A fitted model's guesses for possibly hypothetical materials (not first-principles results)

Formula; Symmetry; Theory; Static index of refraction (electronic only)
BiAsS4; Ibca; ML-r²SCAN shifted to the HSE06 gap + SOC; 3.0
monoclinic SiOS; C2, No. 5; ML-r²SCAN+rVV10 shifted to the HSE06 gap; 1.8
triclinic CrO(MnO4); P-1, No. 2; ML-r²SCAN+U+rVV10 shifted to the HSE06 gap; 2.5
trigonal Cs3SrMn2Cl9; P-3m1, No. 164; ML-r²SCAN+U+rVV10 shifted to the HSE06 gap; 1.7
InPdNbO6; P312; ML-r²SCAN shifted to the HSE06 gap; 2.5
rhombohedral NaErS2; R-3m, No. 166; ML-r²SCAN shifted to the HSE06 gap; 2.2
monoclinic Rb3Na8LiAg4Te8; Cm, No. 8; ML-r²SCAN shifted to the HSE06 gap; 2.3
AsSeBr; P21/c; ML-r²SCAN+rVV10 shifted to the HSE06 gap; 2.7
monoclinic Ti3Hg3PCl23; Pm, No. 6; ML-r²SCAN+rVV10 shifted to the HSE06 gap; 1.9
tetragonal BaNd2Sc2O7; P42/mnm, No. 136; ML-r²SCAN shifted to the HSE06 gap; 2.0
monoclinic Y6Ta2Al2Se7S7; P21, No. 4; ML-r²SCAN shifted to the HSE06 gap; 2.8
triclinic W(PO4)2; P1, No. 1; ML-r²SCAN+rVV10 shifted to the HSE06 gap; 1.9
garnet-type Sr3In2Ge3O12; -; ML-r²SCAN shifted to the HSE06 gap; 1.8
trigonal BaCaTh2O6; P-3m1, No. 164; ML-r²SCAN shifted to the HSE06 gap; 1.9
Zn2CoF6; I4/mmm; ML-r²SCAN+U shifted to the HSE06 gap; 1.53
cubic Ba3Sc2Si3O12; Ia-3d, No. 230; ML-r²SCAN shifted to the HSE06 gap; 1.8
cubic Sr4Ga6O12Te; I-43m, No. 217; ML-r²SCAN shifted to the HSE06 gap; 1.8
tetragonal Tl3ZnBr5; I4/mcm, No. 140; ML-r²SCAN+rVV10 shifted to the HSE06 gap; 2.2
triclinic AgGaICl3; P1, No. 1; ML-r²SCAN+rVV10 shifted to the HSE06 gap; 1.9
orthorhombic LiTl9Bi3RhF22; Pbca, No. 61; ML-r²SCAN shifted to the HSE06 gap; 1.9
orthorhombic Bi10Se5S5I6Br4; Pnma, No. 62; ML-r²SCAN+rVV10 shifted to the HSE06 gap; 3.1
La2Sc2TeSO4; Pc; ML-r²SCAN shifted to the HSE06 gap; 2.4
La3LuBeS7; P63; ML-r²SCAN shifted to the HSE06 gap; 2.5
monoclinic Zr(O2)F; Cm, No. 8; ML-r²SCAN shifted to the HSE06 gap; 1.8
tetragonal CrGaS3; P4/mcc, No. 124; ML-r²SCAN+rVV10 shifted to the HSE06 gap; 2.6
orthorhombic Ca2CuF6; Pba2, No. 32; ML-r²SCAN shifted to the HSE06 gap; 1.45
cubic Cs2ScRe(CN)6; Fm-3m, No. 225; ML-r²SCAN+rVV10 shifted to the HSE06 gap; 1.9
orthorhombic NaSr2BiO5; Immm, No. 71; ML-r²SCAN shifted to the HSE06 gap; 1.9
monoclinic AgCr(SO4)2; C2/m, No. 12; ML-r²SCAN+U shifted to the HSE06 gap; 1.7
C8H8CuN4NaO2Se4; P21/c; ML-r²SCAN+rVV10 shifted to the HSE06 gap; 2.2
monoclinic KLa5V2O13; C2/m, No. 12; ML-r²SCAN shifted to the HSE06 gap; 2.0
PuGaHgI9; P63/mmc; ML-r²SCAN+rVV10 shifted to the HSE06 gap; 2.4